Properties predicted by machine learning for real and hypothetical materials.

Compound	Symmetry	System	Functional	Remark	Result
Na2ZrFe2As4Ru2	P-3m1	-	ML-r2SCAN	-	K_0 66 GPa
potassium strontium orthophosphate (KSrPO4)	Pna21, #33	point defect Cl_O	ML-DD-RSH-CAM	further charges may be stable	ε(+1/0) − E_v 6.43 eV